Values estimated by a neural network for real and hypothetical materials (not first-principles results)

Task: estimate the ML-r2SCAN meta-GGA result for KIn(SeO3)2 in Pnma, No. 62.
Answer: r2SCAN E_g w/o SOC 3.99 eV